Surrogate-model predictions

[ML-r²SCAN+rVV10] monoclinic Nb6C5(021) with a cubic TiRu(100) overlayer: work of separation W_sep = 3.92 J/m^2
[ML-r²SCAN+rVV10] rhombohedral Ba2PCl(0001) with a trigonal SiO2(10-10) overlayer: work of separation W_sep = 1.5 J/m^2
[ML-r²SCAN+rVV10] hexagonal Ti2GaC(0001) with a monoclinic Ni3Sn4(100) overlayer: work of separation W_sep = 3.84 J/m^2
[ML-r²SCAN+rVV10] tetragonal Pa(110) with a cubic Ti3AlN(111) overlayer: work of separation W_sep = 3.77 J/m^2
[ML-r²SCAN+rVV10] Aem2 Ta3S2(010) on P31c Si3N4(10-10) (remark: this method failed a lab check: work of separation): work of separation W_sep = 1.27 J/m^2
[ML-r²SCAN+rVV10] trigonal CaMg2Sb2(10-11) with a hexagonal Cd(0001) overlayer (remark: this method failed a lab check: work of separation): work of separation W_sep = 0.66 J/m^2
[ML-r²SCAN+rVV10] cubic BaTe(100) with a tetragonal Hf3Si2(110) overlayer (remark: this method failed a lab check: work of separation): work of separation W_sep = 1.15 J/m^2
[ML-r²SCAN+rVV10] cubic YbHg(110) with a cubic Cu(111) overlayer: work of separation W_sep = 2.51 J/m^2
[ML-r²SCAN+rVV10] Pm-3m LuMg(110) on I4/mcm Ba3SiO5(112) (remark: this method failed a lab check: work of separation): work of separation W_sep = 0.68 J/m^2
[ML-r²SCAN+rVV10] tetragonal XeIF7(001) with a cubic Nb3Au(110) overlayer (remark: this method failed a lab check: work of separation): work of separation W_sep = 4.83 J/m^2
[ML-r²SCAN+rVV10] rhombohedral Ni3Se2(10-11) with a hexagonal NiAs(10-11) overlayer: work of separation W_sep = 1.47 J/m^2
[ML-r²SCAN+rVV10] hexagonal YCu5(10-10) with a cubic LuIr2(100) overlayer: work of separation W_sep = 3.69 J/m^2
[ML-r²SCAN+rVV10] cubic YSe(100) with a cubic LaRu2(100) overlayer: work of separation W_sep = 1.79 J/m^2
[ML-r²SCAN+rVV10] cubic ThN(100) with a tetragonal InBi(001) overlayer: work of separation W_sep = 1.17 J/m^2
[ML-r²SCAN+rVV10] trigonal Sm2O2S(0001) with a cubic LaBi(100) overlayer (remark: this method failed a lab check: work of separation): work of separation W_sep = 0.91 J/m^2
[ML-r²SCAN+rVV10] P213 CoSi(110) on P42/mnm RuO2(100): work of separation W_sep = 3.47 J/m^2